Surrogate-model predictions

Crystal, Functional, Work of separation [J/m²]
rhombohedral double perovskite Ba₂BiSbO₆ (10-14) covered by NaCl-type LiI (100), ML-predicted r2SCAN+rVV10, 0.7